Estimates, from a fitted model

ML-estimated refraction index
RbPbF₃: 1.58
ScP3C2Br2O17: 1.63
SrCa₂B₄BrF₁₇: 1.40
MgH8N2F4: 1.41
Na₃Sc₇Ti₆O₂₄: 2.16
Fe₀.₇Ni₀.₀₂Mg₀.₁₈Mn₀.₁O₂H₂: 1.73
GaO₃H₃: 1.65
CeF6K3 (space group Fm-3m): 1.35
TeBr₄ (space group P31c): 2.40
Ag₇Se₂N₂F₅: 2.25
Rb2Sr2Se3O12: 1.59